Machine-learning estimates for known or invented materials.

formula; space group; system; method; remark; result
β-(AlₓGa₁₋ₓ)₂O₃ (x = 0.375)/β-(AlₓGa₁₋ₓ)₂O₃ (x = 0.75) interface grown on β-Al₀.₅Ga₁.₅O₃(2̄01); -; -; an ML model of a dielectric-dependent hybrid + SOC; this method failed a lab check; barrier height for electrons going from β-Al₀.₇₅Ga₁.₂₅O₃ to β-Al₁.₅Ga₀.₅O₃ 0.64 eV
CuRhBaP₂; I4̄m2; -; ML-r²SCAN; -; rigidity modulus 33.7 GPa
Ga₂ReCa; Cmcm; neutral rhenium vacancy, Re-rich; ML-r²SCAN; -; formation enthalpy 1.08 eV
glassy FeLaGa (atomic ratio Fe:La:Ga = 82:11:7); -; -; ML-r²SCAN; a learned potential made the glass; ΔE_form 0.10 eV per atom
La₂Ni₃/AlP(001) Schottky junction; -; -; ML-r²SCAN; -; interfacial energy -1.15 J/m²
AuNiZr₄; P4/mmm; -; ML-r²SCAN; -; rigidity modulus 44.9 GPa
InK₆P₃; P1; -; ML-r²SCAN+rVV10; without LO-TO splitting; maximum zone-center phonon frequency (no LO-TO splitting) 290 cm⁻¹
RhCu₄CO₅; P2₁/c; -; ML-r²SCAN+U and HSE06; -; static dielectric constant κ 9.4
(100)-oriented TiY₂N₂ surface; Pbcm; -; ML-r²SCAN; -; surface energy 1.51 J/m²
HgAg₂GeTe₂S₂; C2; antimony substitutional on germanium; ML-HSE; further charges may be stable; (0/−1) thermodynamic transition level above the valence band edge 0.84 eV
PdMnRbCl₆; P2₁/m; -; ML-r²SCAN+U+rVV10; -; hole eff. mass 2.91 m_e
Si₃SnCN; P3̄m1; -; ML-r²SCAN; -; bulk elastic modulus 92 GPa
Sn₂UNa₃S₆; C2/m; -; ML-r²SCAN; without LO-TO splitting; maximum zone-center phonon frequency (no LO-TO splitting) 297 cm⁻¹
CoGa/SiGe(001) Schottky junction; -; -; ML-r²SCAN; -; interfacial energy 0.65 J/m²
(010)-oriented V₁₂Na₂KSi₆S₂₄ surface; P2; -; ML-r²SCAN+rVV10; -; E_vac − E_VBM 3.20 eV
Y₉.₁Hf₉.₁W₇.₇La₇.₇O₆₆.₄ glass; -; -; ML-r²SCAN+rVV10; a learned potential made the glass; elastic modulus 89 GPa